Approximate values: calculated results with some random noise added.

Question: For the Ge/Si(001) heterojunction with F incorporated interstitially at the interface (0.84×10¹⁴ per cm²), what is the segregation energy (from the interior of Ge) in approximate r2SCAN? Answer: -0.01 eV.
For a system consisting of Bi in place of As at the interface of Al0.5Ga0.5As on GaAs(001) (0.78×10¹⁴ per cm²), the approximate r2SCAN segregation energy (from the interior of Al0.5Ga0.5As) is -0.2 eV.
For Al_Ge or Al_Si at the Ge/Si(001) interface (0.84×10¹⁴ per cm²), approximate r2SCAN gives the segregation energy (from the interior of Si) as -0.7 eV.
The approximate HSE06 segregation energy (from the interior of Ge) for the Ge/Si(001) heterojunction with F incorporated interstitially at the interface (1.69×10¹⁴ per cm²) is -0.04 eV.
For Te incorporated on the N sublattice at the AlN-on-GaN(0001) interface (2.85×10¹⁴ per cm²), the segregation energy (from the interior of AlN) expected from approximate HSE06 is about -1.17 eV.
Applied to Cu as an interstitial at the interface of AlAs on GaAs(001) (1.56×10¹⁴ per cm²), approximate HSE06 gives the segregation energy (from the interior of AlAs) as about 0.04 eV.
For reference, the approximate r2SCAN segregation energy (from the interior of Si) for a substitutional B impurity (Ge or Si site) at the Si₀.₅Ge₀.₅-on-Si(001) interface (0.84×10¹⁴ per cm²) (remark: the alloy is an ordered stand-in) is about -0.18 eV.
Result for Sc_Ga or Sc_In at the In₀.₂₅Ga₀.₇₅As/GaAs(001) interface (1.56×10¹⁴ per cm²), approximate HSE06 level, segregation energy (from the interior of GaAs): -0.29 eV.
In this work, the segregation energy (from the interior of Si0.75Ge0.25) for a substitutional In impurity (Ge or Si site) at the Si₀.₇₅Ge₀.₂₅-on-Si(001) interface (1.69×10¹⁴ per cm²) (remark: the alloy is an ordered stand-in) at the approximate r2SCAN level is about 0.12 eV.
Going by approximate HSE06, the segregation energy (from the interior of AlAs) for H as an interstitial at the interface of AlAs on GaAs(001) (1.56×10¹⁴ per cm²) (remark: a nearly equal site gives another shift) should be about 0.07 eV.
Density functional theory with approximate r2SCAN puts the segregation energy (from the interior of Si) for F as an interstitial at the interface of Si0.5Ge0.5 on Si(001) (0.84×10¹⁴ per cm²) (remark: the alloy is an ordered stand-in) at -0.01 eV.
For the Si₀.₅Ge₀.₅/Si(001) interface containing O interstitials (0.84×10¹⁴ per cm²) (remark: the alloy is an ordered stand-in), we find the approximate r2SCAN segregation energy (from the interior of Si) to be -0.1 eV.
